Ag3 Pd20 Zn9 [P-3m1] / ML-r2SCAN / B/G ratio: 3.34